crystal & space group & theory & result \\
\hline
C$_{16}$H$_{13}$ClO$_2$ & P1, no. 1 & ML-r2SCAN+rVV10 & effective mass (holes) 9.6 m_0 \\
MnBeGeO4 & Cm & ML-r2SCAN meta-GGA & effective mass (holes) 6.6 m_0 \\
K$_6$YFe$_2$WO$_8$ & P$\bar{1}$, no. 2 & ML-r2SCAN meta-GGA & effective mass (holes) 16.8 m_0 \\
Pb$_2$LuTaO$_6$ & R3, no. 146 & ML-r2SCAN+rVV10 & effective mass (holes) 1.39 m_0 \\
DyTm$_3$GaRuO$_9$ & P$\bar{1}$, no. 2 & ML-r2SCAN meta-GGA & effective mass (holes) 10.7 m_0 \\
Li$_2$CaZnP$_2$ & C222, no. 21 & ML-r2SCAN meta-GGA & effective mass (holes) 0.47 m_0 \\
Ag2HgSnTe2O2 & Cc, No. 9 & ML-r2SCAN+rVV10 & effective mass (holes) 0.65 m_0 \\
AlTi$_4$O$_8$ & I$\bar{4}$, no. 82 & ML-r2SCAN+U & effective mass (holes) 9.2 m_0 \\
FeY$_2$SbO$_7$ & Cmcm, no. 63 & ML-r2SCAN meta-GGA & effective mass (holes) 2.27 m_0 \\
CsAlSiO$_4$ & P31c, no. 159 & ML-r2SCAN meta-GGA & effective mass (holes) 3.13 m_0 \\
C5H2N2O6U & P-1 & ML-r2SCAN meta-GGA & effective mass (holes) 8.7 m_0 \\
K$_2$HfU$_2$AgS$_8$ & Cm, no. 8 & ML-r2SCAN+rVV10 & effective mass (holes) 4.0 m_0 \\
Cs2Rb3KBr6 & C2/m & ML-r2SCAN+rVV10 & effective mass (holes) 4.4 m_0 \\
RbY$_3$TaGa$_2$O$_{10}$ & P1, no. 1 & ML-r2SCAN meta-GGA & effective mass (holes) 4.9 m_0 \\
Gd$_2$OS$_2$ & P2$_1$/c, no. 14 & ML-r2SCAN meta-GGA & effective mass (holes) 1.16 m_0 \\
RbMg3Cu4Te6 & P-43m & ML-r2SCAN+rVV10 & effective mass (holes) 0.98 m_0 \\
La$_3$Sm$_3$Mn$_4$Sb$_6$O$_{28}$ & P$\bar{1}$, no. 2 & ML-r2SCAN+U & effective mass (holes) 9.0 m_0 \\
Sb$_2$Mg$_3$S$_6$ & C2/m, no. 12 & ML-r2SCAN+rVV10 & effective mass (holes) 0.51 m_0 \\
Pb2Fe2O5 & Pbcn & ML-r2SCAN meta-GGA & effective mass (holes) 2.74 m_0 \\
Sr$_5$S$_2$O$_{10}$ & Cc, no. 9 & ML-r2SCAN+U & effective mass (holes) 11.9 m_0 \\
Ge(SO$_4$)$_2$ & P1, no. 1 & ML-r2SCAN+rVV10 & effective mass (holes) 12.2 m_0 \\
Sr$_6$SbN$_2$F$_3$ & C2/m, no. 12 & ML-r2SCAN meta-GGA & effective mass (holes) 1.82 m_0 \\
LiHgLuO3 & Cmcm & ML-r2SCAN+rVV10 & effective mass (holes) 1.95 m_0 \\
Mg4InPSe4 & Cmc21 & ML-r2SCAN+rVV10 & effective mass (holes) 1.49 m_0 \\
K4CdV5O15Cl & P4 & ML-r2SCAN meta-GGA & effective mass (holes) 7.6 m_0 \\
Ni(BF$_4$)F & I4/mmm, no. 139 & ML-r2SCAN+U & effective mass (holes) 10.3 m_0 \\
Ra$_3$Zr$_2$S$_7$ & I4/mmm, no. 139 & ML-r2SCAN+rVV10 & effective mass (holes) 1.44 m_0 \\
LiInGaAsTe2 & Imm2 & ML-HSE06 with spin-orbit coupling where it matters, averaged at 300 K, over all directions & direction-averaged hole mass from HSE06 0.41 m_0 \\
C$_4$H$_{11}$AuBIN$_2$ & P$\bar{1}$, no. 2 & ML-r2SCAN+rVV10 & effective mass (holes) 1.71 m_0 \\
Na$_5$SnAs$_3$ & P2$_1$/c, no. 14 & ML-r2SCAN meta-GGA & effective mass (holes) 1.10 m_0 \\
K$_2$NaScP$_2$ & C2/m, no. 12 & ML-r2SCAN+rVV10 & effective mass (holes) 2.49 m_0 \\
MgNiGeO$_4$ & Imma, no. 74 & ML-r2SCAN+U & effective mass (holes) 2.36 m_0 \\